Sb(01-12)/1L α-In2Se3 (octahedral In down); ML-r2SCAN+rVV10 with HSE06 band edges (remark: this method failed a lab check); electron barrier: -0.4 eV
TiS2/1L MoSe2; ML-r2SCAN+rVV10 with HSE06 band edges (remark: this method failed a lab check); electron barrier: 1.7 eV
monolayer WS2 on HfN(100); ML-r2SCAN+rVV10 with HSE06 band edges (remark: this method failed a lab check); electron barrier: 0.3 eV
TiC(100)/1L PbI2; ML-r2SCAN+rVV10 with HSE06 band edges (remark: this method failed a lab check); electron barrier: 0.3 eV
Pd(111)/1L PbI2; ML-r2SCAN+rVV10 with HSE06 band edges (remark: this method failed a lab check); electron barrier: 0.7 eV
Cu3Au(111)/1L MoSSe (Se side down); ML-r2SCAN+rVV10 with HSE06 band edges (remark: this method failed a lab check); electron barrier: 0.8 eV
Ir(100)/1L MoSSe (S side down); ML-r2SCAN+rVV10 with HSE06 band edges (remark: this method failed a lab check); electron barrier: 0.8 eV
Rh(110)/1L InSe; ML-r2SCAN+rVV10 with HSE06 band edges (remark: this method failed a lab check); electron barrier: 0.7 eV
Sn(101)/1L Bi2Te3; ML-r2SCAN+rVV10 with HSE06 band edges (remark: this method failed a lab check); electron barrier: -0.7 eV
Hf(0001)/1L MoSSe (Se side down); ML-r2SCAN+rVV10 with HSE06 band edges (remark: this method failed a lab check); electron barrier: 0.8 eV
Cu(100)/1L BiOBr; ML-r2SCAN+rVV10 with HSE06 band edges (remark: this method failed a lab check); electron barrier: -0.5 eV
monolayer TiS3 on Bi(0001); ML-r2SCAN+rVV10 with HSE06 band edges (remark: this method failed a lab check); electron barrier: 0.2 eV
In(101)/1L TiS3; ML-r2SCAN+rVV10 with HSE06 band edges (remark: this method failed a lab check); electron barrier: 0.2 eV
TaN(100)/1L BiOBr; ML-r2SCAN+rVV10 with HSE06 band edges (remark: this method failed a lab check); electron barrier: -0.8 eV
monolayer PbI2 on TaSe2; ML-r2SCAN+rVV10 with HSE06 band edges (remark: this method failed a lab check); electron barrier: 1.4 eV
monolayer GaS on VS2; ML-r2SCAN+rVV10 with HSE06 band edges (remark: this method failed a lab check); electron barrier: 2.0 eV
monolayer h-BN on MoSi2(110); ML-r2SCAN+rVV10 with HSE06 band edges (remark: this method failed a lab check); electron barrier: 2.6 eV
Au(110)/1L HfSe2; ML-r2SCAN+rVV10 with HSE06 band edges (remark: this method failed a lab check); electron barrier: 0.2 eV
Mo(111)/1L ZrS3; ML-r2SCAN+rVV10 with HSE06 band edges (remark: this method failed a lab check); electron barrier: 0.0 eV
Tl(10-10)/1L PtSe2; ML-r2SCAN+rVV10 with HSE06 band edges (remark: this method failed a lab check); electron barrier: 0.6 eV
monolayer MoSe2 on Pd(100); ML-r2SCAN+rVV10 with HSE06 band edges (remark: this method failed a lab check); electron barrier: 1.0 eV
RhTe2/1L BiOCl; ML-r2SCAN+rVV10 with HSE06 band edges (remark: this method failed a lab check); electron barrier: 0.4 eV
As(01-12)/1L GaTe; ML-r2SCAN+rVV10 with HSE06 band edges (remark: this method failed a lab check); electron barrier: 0.8 eV
IrO2(110)/1L α-In2Se3 (tetrahedral In down); ML-r2SCAN+rVV10 with HSE06 band edges (remark: this method failed a lab check); electron barrier: 0.7 eV